Estimates, from a fitted model

Each compound, then its ML-estimated static dielectric constant
Sr0.95Cu0.05ZrGe3O9 (P-6c2) is 9.6
SrCaGeIrO6 is 13.3
erbium rhodium oxide ErRhO3 is 14.4
barium titanium oxide Ba4Ti3O10 is 51
FO2Sb is 12.1
ErMn4B3O10 is 11.3
PrCa4B3S10 is 11.2
praseodymium chromium nickel oxide Pr0.9Cr0.1NiO3 is 20.1
NaHWO4 is 6.0
cesium lanthanum sulfide Cs2La4S7 is 13.4
K0.83Na0.17GaSiO4 is 6.6
MgAs2O6 is 9.6
La2Nd2SiO8 is 18.6
SiO1.7S0.3 is 4.57
Sr2Si2NiO7 is 8.4
potassium silver molybdenum oxide KAgMoO4 is 7.7